# Output of a DFT surrogate for known or invented materials (not calculations)

With ML-r2SCAN, we obtain for monoclinic FeAs₄ (No. 15) a CBM effective mass of 0.7 mₑ. Calculations on tetragonal CaLa₂Cr₂O₇ (No. 139) with ML-r²SCAN+U yield a CBM effective mass of 0.9 mₑ.